Surrogate-model predictions

{"formula": "TmAu(100)/Zn3P2(001) interface", "xc": "ML-predicted r2SCAN+rVV10", "remark": "this method failed a lab check: work of separation", "separation work [J/m2]": 2.3}
{"formula": "SrTl(111)/CuAu3(110) interface", "xc": "ML-predicted r2SCAN+rVV10", "separation work [J/m2]": 2.5}
{"formula": "Bi(0001) on a TaC(110) substrate", "xc": "ML-predicted r2SCAN+rVV10", "remark": "this method has passed no lab check, and failed one on pairs that react", "ideal work of separation (W_sep) [J/m2]": 1.5}
{"formula": "Fm-3m Al(111) on Im-3m Li(110)", "xc": "ML-predicted r2SCAN+rVV10", "separation work [J/m2]": 1.4}
{"formula": "PtIn2(110)/VRh3(110) interface", "xc": "ML-predicted r2SCAN+rVV10", "separation work [J/m2]": 3.4}
{"formula": "Mo(110) on a TaSi2(11−21) substrate", "xc": "ML-predicted r2SCAN+rVV10", "remark": "this method has passed no lab check, and failed one on pairs that react", "ideal work of separation (W_sep) [J/m2]": 4.4}
{"formula": "Fm-3m CsF(100) on F-43m AlP(110)", "xc": "ML-predicted r2SCAN+rVV10", "separation work [J/m2]": 0.3}
{"formula": "Ti3B4(001)/Ba2ZrO4(110) interface", "xc": "ML-predicted r2SCAN+rVV10", "remark": "this method failed a lab check: work of separation", "separation work [J/m2]": 1.2}